Estimated by a model fitted to DFT

{"compound": "wurtzite GaN", "space_group": "P63mc", "system": "Mg replacing a Ga atom paired with substitutional Zr on the Ga sublattice", "method": "ML-estimated HSE06", "association energy for Mg_Ga(-1) + Zr_Ga(+1) → Mg_Ga–Zr_Ga(0) [eV]": 0.54}
{"compound": "C", "space_group": "Fd-3m", "system": "Li at an interstitial site paired with As substituting for C at nearest-neighbour distance", "method": "estimated HSE06", "binding energy (positive if they attract) (Fermi level at the conduction band's bottom) [eV]": 3.06}
{"compound": "zinc-blende GaAs", "system": "Ta on Ga's site next to a vacancy of Ga", "method": "ML-HSE06", "E_B (neutral) [eV]": 2.21}
{"compound": "β-Si3N4", "system": "nearest-neighbor pair of S on the N site and a Br_N substitution", "method": "surrogate HSE06", "fixed-charge binding energy (q = +3) [eV]": -0.94}
{"compound": "monoclinic ZrO2", "space_group": "P21/c", "system": "Ge_Zr substitution paired with molybdenum in place of one zirconium atom", "method": "ML-predicted HSE06", "charge-neutral pair binding energy [eV]": 0.11}
{"compound": "monoclinic HfO2", "space_group": "P21/c", "system": "complex of F substituting for O and a Nb atom occupying a Hf site", "method": "ML-estimated HSE06", "energy gain upon F_O(+1) + Nb_Hf(+1) → F_O–Nb_Hf(+2) [eV]": -0.31}
{"compound": "bixbyite In2O3", "system": "nearest-neighbour configuration of one Mg atom in place of a host In atom and the Sr_In substitutional defect", "method": "ML-predicted HSE06", "binding energy for E_F pinned at the conduction band's bottom [eV]": -0.34}
{"compound": "alpha-Al2O3", "space_group": "R-3c", "system": "complex of Nb on the Al site and Sb on the Al site", "method": "estimated HSE06", "charge-neutral pair binding energy [eV]": 0.79}
{"compound": "diamond cubic Si", "space_group": "Fd-3m", "system": "oxygen interstitial beside an oxygen atom at an interstitial site", "method": "surrogate HSE06", "binding energy of the neutral pair [eV]": 0.64}
{"compound": "4H-SiC", "space_group": "P63mc", "system": "one P atom in place of a host C atom next to Cl at a site normally held by Si", "method": "ML-estimated HSE06", "fixed-charge binding energy for Cl_Si(0) + P_C(+1) → Cl_Si–P_C(+1) [eV]": 1.03}
{"compound": "Hf0.5Zr0.5O2 in hafnia's polar orthorhombic form, with Hf and Zr in alternate (001) planes", "system": "Al at a site normally held by Zr as a nearest neighbour of a single Zr vacancy", "method": "ML-predicted HSE06", "pair binding energy for a Fermi level at the conduction band's bottom [eV]": 0.06}
{"compound": "bixbyite Y2O3", "system": "Zn_Y-H_i pair", "method": "surrogate HSE06", "binding energy (positive if they attract) (Zn_Y(0) + H_i(+1) → Zn_Y–H_i(+1)) [eV]": 0.63}
{"compound": "wurtzite AlN", "system": "1NN complex of one Be atom in place of a host Al atom with substitutional P on the N site", "method": "ML-estimated HSE06", "reaction energy gain for Be_Al(0) + P_N(+3) → Be_Al–P_N(+3) [eV]": 2.87}
{"compound": "SiGe, ordered as zinc blende (the real alloy is random)", "system": "extra Cu atom between lattice sites and an empty Ge lattice site on neighbouring sites", "method": "surrogate HSE06", "complex binding energy, v_Ge(-3) + Cu_i(+1) → v_Ge–Cu_i(-2) [eV]": 2.32}
{"compound": "wurtzite ZnO", "system": "copper on the zinc site beside copper replacing a zinc atom", "method": "ML-predicted HSE06", "binding energy associated with Cu_Zn(0) + Cu_Zn(0) → Cu_Zn–Cu_Zn(0) [eV]": 0.19}
{"compound": "rutile GeO2", "space_group": "P42/mnm", "system": "C on Ge's site next to Lu on Ge's site", "method": "surrogate HSE06", "energy gain upon C_Ge(0) + Lu_Ge(0) → C_Ge–Lu_Ge(0) [eV]": 1.21}
{"compound": "rhombohedral LaAlO3", "space_group": "R-3c", "system": "Zn at a site normally held by Al and the Mg-on-La substitution side by side", "method": "ML-estimated HSE06", "stabilization energy of the pair in Mg_La(+1) + Zn_Al(+1) → Mg_La–Zn_Al(+2) [eV]": 0.56}
{"compound": "Ge-I", "system": "P occupying one Ge site with the N_Ge substitutional defect as its nearest neighbour", "method": "ML-predicted HSE06", "binding energy for all-neutral constituents [eV]": 1.47}
{"compound": "zinc-blende GaSb", "system": "Ca_Ga substitution next to Si on the Sb site", "method": "estimated HSE06", "binding energy (positive if they attract) (Ca_Ga(-1) + Si_Sb(-1) + h⁺ → Ca_Ga–Si_Sb(-1)) [eV]": 0.08}
{"compound": "hafnon, HfSiO4", "system": "nearest-neighbour configuration of Al at a site normally held by Si and a single Sn atom replacing Hf", "method": "estimated HSE06", "binding energy (Fermi level at mid-gap) [eV]": 0.17}
{"compound": "ZB InP", "system": "Ga_P-Ni_In pair", "method": "estimated HSE06", "binding energy (positive if they attract) (Ga_P(+1) + Ni_In(-1) → Ga_P–Ni_In(0)) [eV]": 1.09}
{"compound": "β-Ga2O3", "space_group": "C2/m", "system": "single Ti atom replacing Ga and the K_Ga substitutional defect on neighbouring sites", "method": "estimated HSE06", "binding energy (positive if they attract) (Fermi level at the host's own trapped hole's level) [eV]": -0.03}
{"compound": "low quartz (SiO2)", "system": "N_i defect directly beside C at a site normally held by Si", "method": "ML-predicted HSE06", "binding energy (attraction positive) for C_Si(0) + N_i(-1) → C_Si–N_i(-1) [eV]": 1.22}
{"compound": "bulk 2H-WS2", "system": "Ga on W's site next to interstitial Cl", "method": "ML-HSE06", "binding energy (positive if they attract) (Ga_W(-1) + Cl_i(+1) → Ga_W–Cl_i(0)) [eV]": 1.2}